These calculated values have been blurred a little, so none is exact

monoclinic HfO2, first-neighbour pair formed by Ta occupying one Hf site and the H_i defect / approximate HSE06 / thermodynamic charge transition level (-1/-2) from the valence band: 5.27 eV
SiGe, ordered as zinc blende (the real alloy is random), P in interstitial configuration carrying total charge +1 / approximate HSE06 / migration energy (in all three dimensions): 0.76 eV